## NiO(100) on trigonal SiO$_{2}$(01$\bar{1}$1)
ML-r2SCAN+rVV10 with HSE06 band edges results
VBO (NiO relative to SiO$_{2}$): 2.16 eV

## PbF$_{2}$(110) on Na$_{2}$HgO$_{2}$(001)
ML-r2SCAN+rVV10 with HSE06 band edges results
VBO (PbF$_{2}$ relative to Na$_{2}$HgO$_{2}$): -1.63 eV

## Na$_{2}$S(110) on Bi$_{2}$Se$_{3}$O$_{10}$(110)
ML-r2SCAN+rVV10 with HSE06 band edges results
VBO (Na$_{2}$S relative to Bi$_{2}$Se$_{3}$O$_{10}$): 1.73 eV

## MgI$_{2}$(0001) on GaS(0001), lattice match 2
ML-r2SCAN+rVV10 with HSE06 band edges results
VBO (MgI$_{2}$ relative to GaS): -0.64 eV

## Ar(110) on Si(110), lattice match 2
ML-r2SCAN+rVV10 with HSE06 band edges results
VBO (Ar relative to Si): -5.70 eV

## Si$_{3}$Ge(110) [diamond structure (100)] on CoAl$_{2}$O$_{4}$(110), lattice match 2
ML-r2SCAN+rVV10 with HSE06 band edges results
VBO (Si$_{3}$Ge relative to CoAl$_{2}$O$_{4}$): 2.38 eV

## ZnSnAs$_{2}$(101) on MgTe$_{2}$(100)
ML-r2SCAN+rVV10 with HSE06 band edges results
VBO (ZnSnAs$_{2}$ relative to MgTe$_{2}$): 0.44 eV

## WO$_{3}$(001) on SrCaSn(100)
ML-r2SCAN+rVV10 with HSE06 band edges results
VBO (WO$_{3}$ relative to SrCaSn): -2.43 eV

## SiGe(110) on CuGaS$_{2}$(110)
ML-r2SCAN+rVV10 with HSE06 band edges results
VBO (SiGe relative to CuGaS$_{2}$): 1.14 eV

## ZnWO$_{4}$(110) on rhombohedral GeTe(11$\bar{2}$0)
ML-r2SCAN+rVV10 with HSE06 band edges results
VBO (ZnWO$_{4}$ relative to GeTe): -3.89 eV

## LaSF(001) on SrBiO$_{3}$(010)
ML-r2SCAN+rVV10 with HSE06 band edges results
VBO (LaSF relative to SrBiO$_{3}$): -0.61 eV

## SrMg$_{2}$As$_{2}$(0001) on SrZn$_{2}$As$_{2}$(0001)
ML-r2SCAN+rVV10 with HSE06 band edges results
VBO (SrMg$_{2}$As$_{2}$ relative to SrZn$_{2}$As$_{2}$): -0.54 eV